However they are worded, all statements below give machine-learned estimates of the named method's results, not calculations or measurements. Some random noise has been added.

For the work of separation of the interface between Zn(0001) and β-YF3-type YF3(010) containing a sheet density of 7.2e14 F atoms per cm² (remark: this method failed a lab check: a work of adhesion's change between two substrates), surrogate r2SCAN+rVV10 yields 0.6 J/m².
For the interfacial work of separation (both surfaces relaxed, impurity retained by the one that binds it more strongly) of Cu(111) on MoO2(010) (tugarinovite structure) with Cl at a coverage of 0.92 ML where the two meet (remark: not checked against measurements), surrogate r2SCAN yields about 0.9 J/m².
Property: relaxed work of separation (cost per unit area of detaching the film, with the impurity on the more favourable face); system: the Nb(110)/CuAl2-type Ta2B(101) stack with 1.1e15 S atoms per square centimetre between the layers (remark: this method has passed no lab check, and failed one on pairs that react); surrogate r2SCAN+rVV10 value: 3.1 J/m².
The value we adopt for the surrogate r2SCAN relaxed interfacial work of separation of Sb(0001) on LaGaO3(120) (orthorhombic perovskite structure) with 5.4 atoms of S per square nanometre trapped beneath the film (remark: not checked against measurements) is 0.23 J/m².
For the separation energy per unit area (after relaxation, impurity kept on the side that minimizes the energy) for the Bi(0001)/Al-ended 211 MAX-type Nb2AlC(0001) interface with Cl at 1.86 monolayer coverage (remark: not checked against measurements), the surrogate r2SCAN value is about 0.1 J/m2.
The surrogate r2SCAN+rVV10 number for the work of adhesion (energy per area to part the interface into relaxed surfaces, leaving the impurity where the energy is lower) of Pt(001) deposited over 7.5e14 N atoms per square centimetre on Hf-ended orthorhombic perovskite-type SrHfO3(010) (remark: this method failed a lab check: a work of adhesion's change between two substrates) is 0.3 J/m2.
Entry for an interface holding N at an areal density of 3.7 nm^-2 between W(110) and rhombohedral perovskite-type LaAlO3(11-20) (remark: not checked against measurements): surrogate r2SCAN work of separation (relaxed separated slabs minus the joined interface, per unit area, with the impurity on its preferred side) = 1.5 J/m².
Based on surrogate r2SCAN, the work of adhesion (energy per area to part the interface into relaxed surfaces, leaving the impurity where the energy is lower) for AgMg(110) bonded to Mg-ended aluminium diboride-type MgB2(0001) with Cl at a dose of 1.2e15 cm^-2 in between (remark: not checked against measurements) is estimated at 0.33 J/m2.
In the case of the Ru(0001)/MgO(110) (rock salt structure) junction incorporating 0.80 ML of H (remark: this method failed a lab check: a work of adhesion's change between two substrates), the relaxed separation work (lower of the values for leaving the impurity on the film or on the substrate) from surrogate r2SCAN+rVV10 is about 1.67 J/m2.
For Nb(110) on tugarinovite-type MoO2(010) with B at an areal density of 13.0 nm^-2 between them (remark: this method has passed no lab check, and failed one on pairs that react), the work of separation at the surrogate r2SCAN+rVV10 level of theory is 2.5 J/m².
The short answer is that the surrogate r2SCAN relaxed separation work for SrF2(111) (fluorite structure) coated with Cr(110), with a sheet density of 1.1e15 H atoms per cm² at the boundary (remark: not checked against measurements) is 0.13 J/m².
